Output of a DFT surrogate for real and hypothetical materials (not simulated directly):

Calculations on Mg2Au8Al [Immm] with ML-DFT (r2SCAN) yield a T$_{D}$ of 180 K.
Calculations on MgSr$_{2}$In [Fm$\bar{3}$m, No. 225] with ML-DFT (r2SCAN) yield a bare Drude plasma energy of 3.9 eV.